Learned estimates of DFT results for known or invented materials

[ML-r²SCAN] ZrGe on Ga2AsP(001): interfacial energy = 0.43 J/m²
[ML-r²SCAN] WN/BAs(110) stack: interfacial energy = -0.51 J/m²
[ML-r²SCAN] Nb2AlC/InGaAs2(001) stack: interfacial energy = 0.36 J/m²
[ML-r²SCAN] Ni3Ge/BP(001) stack: interfacial energy = 1.16 J/m²
[ML-r²SCAN] Ni2Ge on GaP(001): interfacial energy = 1.00 J/m²
[ML-r²SCAN] Ag3Sb on Si(001), with segregated Ga: interfacial energy = 0.66 J/m²
[ML-r²SCAN] TiSe/4H-SiC(0001) stack: interfacial energy = 1.96 J/m²
[ML-r²SCAN] CoSn2 on ZnO(000-1): interfacial energy = 0.75 J/m²
[ML-r²SCAN] CoSi2/CdS(10-10) stack: interfacial energy = 1.63 J/m²
[ML-r²SCAN] Ti2Ga/diamond(110) stack: interfacial energy = 2.74 J/m²
[ML-r²SCAN] BeCo/AlGaN2(000-1) stack: interfacial energy = 0.90 J/m²
[ML-r²SCAN] Eu on 6H-SiC(000-1): interfacial energy = 1.04 J/m²
[ML-r²SCAN] TaIr/AlGaAs2(110) stack: interfacial energy = 1.15 J/m²
[ML-r²SCAN] ZrNi2Si2/Ga2AsP(001) stack: interfacial energy = 0.93 J/m²
[ML-r²SCAN] Ti5Sn3 on Ge(111): interfacial energy = 0.04 J/m²
[ML-r²SCAN] Mo8P5 on SiGe(110): interfacial energy = 1.19 J/m²
[ML-r²SCAN] TaB2/CdSe(10-10) stack: interfacial energy = 0.97 J/m²
[ML-r²SCAN] ZrZn/CdSe(10-10) stack: interfacial energy = -0.28 J/m²
[ML-r²SCAN] TiIr on AlP(001): interfacial energy = 0.76 J/m²
[ML-r²SCAN] TiIr/AlGaSb2(001) stack: interfacial energy = 0.69 J/m²
[ML-r²SCAN] MoNi3/BAs(001) stack: interfacial energy = 1.06 J/m²
[ML-r²SCAN] WRh3/InP(110) stack: interfacial energy = 0.37 J/m²
[ML-r²SCAN] Nb6C5/ZnO(000-1) stack: interfacial energy = -1.47 J/m²
[ML-r²SCAN] TiSi/Ga2AsP(110) stack: interfacial energy = 0.88 J/m²